ML estimates (not calculations)

With ML-DFT (r2SCAN), we obtain for LaNb2P2 in I4/mmm, tetragonal a stiffness coefficient c66 of 108.6 GPa.